Machine-learning estimates, not calculations

Calculations on the complex formed by substitutional Te and vanadium in an interstitial position in Ge with ML-estimated DFT-HSE06 (remark: shallow levels aren't counted) yield a triple donor level (+3/+2) above Ev of 0.09 eV.

With estimated DFT-HSE06, we obtain for the complex formed by a substitutional Ga impurity at the Zn site and a substitutional P impurity at the O site in ZnO (remark: shallow levels aren't counted) a double donor level (+2/+1) above Ev of 0.33 eV.

With ML-estimated DFT-HSE06, we obtain for the complex formed by a substitutional La impurity at the Hf site and Fe in an interstitial position in ferroelectric orthorhombic HfO2 (remark: shallow levels aren't counted) a double donor level (+2/+1) above Ev of 2.05 eV.

Calculations on the complex formed by a substitutional In impurity at the C site and a substitutional Sc impurity at the Si site in 4H-SiC with ML-DFT-HSE06 (remark: shallow levels aren't counted) yield a donor level (+1/0) above Ev of 0.95 eV.

With surrogate DFT-HSE06, we obtain for the complex formed by a substitutional Ca impurity at the Y site and F in an interstitial position in bixbyite Y2O3 (remark: shallow levels aren't counted) a double acceptor level (-1/-2) above Ev of 1.65 eV.

Calculations on O on C's site next to interstitial C in C (Fd-3m) with ML-DFT-HSE06 (remark: shallow levels aren't counted) yield an acceptor level (0/-1) above Ev of 3.72 eV.

With surrogate DFT-HSE06, we obtain for the complex formed by a substitutional Y impurity at the Zr site and Li in an interstitial position in monoclinic ZrO2 (remark: shallow levels aren't counted) an acceptor level (0/-1) above Ev of 5.2 eV.

With estimated DFT-HSE06, we obtain for the complex formed by a substitutional Cu impurity at the Ca site and a vacant F site in CaF2 (Fm-3m, cubic) (remark: shallow levels aren't counted) a double donor level (+2/+1) above Ev of 1.1 eV.

With estimated DFT-HSE06, we obtain for the complex formed by Te on the Zn site and a substitutional Y impurity at the Zn site in ZnTe (remark: shallow levels aren't counted) a double donor level (+2/+1) above Ev of 0.15 eV.

Calculations on the complex formed by a substitutional Ge impurity at the Zn site and vanadium in an interstitial position in zinc blende ZnS with ML-estimated DFT-HSE06 (remark: shallow levels aren't counted) yield a donor level (+1/0) above Ev of 2.86 eV.

Calculations on the complex formed by a vacant Cu site and C in an interstitial position in Cu2O (Pn-3m, cubic) with ML-estimated DFT-HSE06 (remark: shallow levels aren't counted) yield a donor level (+1/0) above Ev of 1.29 eV.

With ML-estimated DFT-HSE06, we obtain for the complex formed by a substitutional Ti impurity at the Al site and Cu in an interstitial position in α-Al2O3 (remark: shallow levels aren't counted) a donor level (+1/0) above Ev of 5.34 eV.